Properties predicted by machine learning for known or invented materials:

ML-r2SCAN with HSE06 band edges predicts that a P-on-Ga antisite defect in orthorhombic ordered Ga0.2In0.8P (Imm2, orthorhombic) (remark: further charges may be stable) has an E(0/-1) - E_VBM of 1.61 eV.

ML-r2SCAN gives monoclinic Sr7Cd7NiGe11 (P21, monoclinic) a bare plasma frequency ω_pl of 1.98 eV.

ML-r2SCAN+rVV10 gives trigonal Li3BiGe3 (P-3m1, trigonal) an estimated band gap of 0.00 eV.

ML-r2SCAN+rVV10 with HSE06 band edges gives a Nb dopant on a W site in hexagonal ordered W0.5Mo0.5S2 (P-6m2, hexagonal) (remark: further charges may be stable) an E(0/-1) - E_VBM of 0.08 eV.